crystalline Hf3W on amorphous Al2O3 by ML-r2SCAN (remark: a learned potential made the glass) => rigid work of separation 4.1 J/m2
Lu2Hf3Si4 [Pnma, orthorhombic], (001) surface plane by ML-r2SCAN+rVV10 => work function φ 3.8 eV
Zr6PdGe2 [P-62m, hexagonal] by ML-r2SCAN => estimated bandgap energy 0.0 eV
SrSi(BO3)2 [R-3] by ML-r2SCAN => κL (avg., isotopically pure, 300 K, r2SCAN-BTE) 11 W/m-K